{"compound": "Na2Mg3S4", "space_group": "C2/m", "method": "ML-hybrid DFT (HSE06)", "estimated E_gap [eV]": 3.85}
{"compound": "PtCuSn2", "space_group": "P-3m1", "system": "(0001) surface", "method": "ML-DFT (r2SCAN)", "γ_surf [J/m²]": 1.12}
{"compound": "Fm3̄m Au(100)/Cmce Ba₂PdF₆(111), coincidence cell 2", "method": "ML-r²SCAN+rVV10", "remark": "this method failed a lab check", "work of interfacial separation [J/m²]": 0.50}
{"compound": "NiCuS", "space_group": "Pnma", "system": "Ni migration by the vacancy mechanism, charge: 1, path: the easiest", "method": "ML-HSE06 on a learned potential's paths", "migration energy [eV]": 0.73}
{"compound": "MnMoSe4", "space_group": "P-6m2", "method": "ML-hybrid DFT (HSE06)", "estimated E_gap [eV]": 0.53}
{"compound": "In₀.₁₂₅Ga₀.₈₇₅As₀.₈₁₂₅P₀.₁₈₇₅/Ga₀.₂₅Al₀.₇₅As, (001) orientation, at the in-plane lattice constant of AlAs", "method": "ML-HSE06 + spin-orbit coupling", "remark": "this method failed a lab check", "conduction band offset Ec(second layer) − Ec(first layer) [eV]": 0.30}
{"compound": "CoAl(110) on MoN-terminated δ-MoN-type MoN(112̄0)", "method": "ML-r²SCAN+rVV10", "remark": "this method failed a lab check", "work of separation (WoS) [J/m²]": 3.46}
{"compound": "AuCu/BeTe(001) Schottky contact", "method": "ML-DFT (r2SCAN)", "interface energy [J/m²]": 0.85}